This document contains no calculations or measurements, only machine-learned estimates of what each named method would give. Some random noise has been added.

Result for sulfur on a host lattice site located at the SiGe(110)/Ba boundary (remark: an idealized interface), ML-estimated DFT-r2SCAN level, best-site segregation energy (interface minus semiconductor interior): -3.2 eV.
The short answer is that the ML-estimated DFT-HSE06 binding energy (positive if they attract) (between neutral defects) for a B interstitial adjacent to a substitutional Zn atom in Ge is 1.86 eV.
Evaluating the work of separation (relaxed, with the impurity staying on whichever surface gives the lower energy) for the Bi(0001)/Ta-terminated TaB₂(0001) interface after the addition of 1.57 ML of boron (remark: this method has passed no lab check, and failed one on pairs that react) with ML-estimated r2SCAN+rVV10 gives 1.5 J/m².
Question: For Al(111) on V-terminated VB₂(0001) with fluorine at 3/4 monolayer coverage trapped beneath the film (remark: this method has passed no lab check, and failed one on pairs that react), what is the film-substrate work of separation (including relaxation, with the impurity remaining on the surface where it is more stable) in ML-estimated r2SCAN+rVV10? Answer: about 0.7 J/m².
Question: For an O vacancy defect complexed with a Mn substitutional on Al in rhombohedral lanthanum aluminate (R-3c, #167), what is the binding energy for neutral defects (isolated defects minus complex) in ML-estimated DFT-HSE06? Answer: 0.83 eV.
The table lists the ML-estimated DFT-HSE06 association energy for neutral defects (positive if bound) for a tellurium vacancy neighboring interstitial chromium in CdTe as about 0.7 eV.
The ML-estimated DFT-HSE06 functional places the association energy (neutral defects, isolated defects minus complex) for Pd on Al's site next to interstitial Ti in theta-Al2O3 (C2/m) at 6.7 eV.
The entry for a complex of a substitutional Mn dopant and a substitutional Zn dopant (Mn_Ge–Zn_Ge) in diamond-cubic germanium (#227) records the ML-estimated DFT-HSE06 binding energy (positive if they attract) (between neutral defects) as 0.43 eV.
